Properties predicted by machine learning:

With ML-r2SCAN+rVV10, we obtain for monoclinic AgAsCaS₃ [P2₁/c, no. 14] an average volume per atom of 21.8 Å^3/atom.

With ML-r²SCAN, we obtain for orthorhombic GaMnTc [Imma, no. 74] an average volume per atom of 14.2 Å^3/atom.